Machine-learning estimates, not calculations

Compound  Symmetry  System  Method  Remark  Result
m-hafnium oxide  -  tantalum substitutional on hafnium complexed with copper in an interstitial position  ML-estimated hybrid DFT (HSE06)  shallow levels aren't counted  (+3/+2) defect level above the top of the valence band 2.09 eV
low quartz (silica)  -  germanium substitutional on silicon complexed with a niobium substitutional on silicon  ML-hybrid DFT (HSE06)  shallow levels aren't counted  (0/-1) defect level above the top of the valence band 5.7 eV
wurtzite GaN  P63mc  Sn on Ga's site next to interstitial vanadium (V, which isn't a vacancy)  estimated hybrid DFT (HSE06)  shallow levels aren't counted  (+2/+1) defect level above the top of the valence band 2.37 eV
InGaZnO₄ (IGZO)  P2/m  indium-on-gallium antisite complexed with a sodium substitutional on zinc, long-range-ordered alloy  ML-predicted hybrid DFT (HSE06)  shallow levels aren't counted  (0/-1) defect level above the top of the valence band 0.48 eV
wurtzite aluminum nitride  -  arsenic substitutional on nitrogen complexed with a carbon substitutional on aluminum  surrogate hybrid DFT (HSE06)  shallow levels aren't counted  (+3/+1) defect level above the top of the valence band 0.78 eV
HfZrO₄ (HZO)  Pc  aluminum substitutional on hafnium complexed with a tungsten substitutional on zirconium, long-range-ordered alloy  surrogate hybrid DFT (HSE06)  shallow levels aren't counted  (-1/-2) defect level above the top of the valence band 4.92 eV
beta-gallium oxide  C2/m  tellurium substitutional on oxygen complexed with a zirconium substitutional on gallium  ML-predicted hybrid DFT (HSE06)  shallow levels aren't counted  (+3/+1) defect level above the top of the valence band 1.32 eV
c-silicon  -  substitutional oxygen impurity complexed with hydrogen in an interstitial position  surrogate hybrid DFT (HSE06)  shallow levels aren't counted  (+1/0) defect level above the top of the valence band 0.81 eV
rutile germanium dioxide  -  gallium substitutional on germanium complexed with nickel in an interstitial position  estimated hybrid DFT (HSE06)  shallow levels aren't counted  (0/-1) defect level above the top of the valence band 3.5 eV
wurtzite zinc oxide  P6₃mc  silver substitutional on zinc complexed with an oxygen monovacancy  ML-estimated hybrid DFT (HSE06)  shallow levels aren't counted  (+1/-1) defect level above the top of the valence band 2.01 eV
ZB gallium arsenide  -  beryllium substitutional on gallium complexed with a calcium substitutional on gallium  ML-estimated hybrid DFT (HSE06)  shallow levels aren't counted  (-1/-2) defect level above the top of the valence band 0.27 eV
hexagonal lanthanum oxide  P-3m1  selenium substitutional on oxygen complexed with a tantalum substitutional on lanthanum  ML-predicted hybrid DFT (HSE06)  shallow levels aren't counted  (-2/-3) defect level above the top of the valence band 5.29 eV
α-alumina  R-3c  tungsten substitutional on aluminum complexed with a zinc substitutional on aluminum  ML-predicted hybrid DFT (HSE06)  shallow levels aren't counted  (+1/0) defect level above the top of the valence band 3.89 eV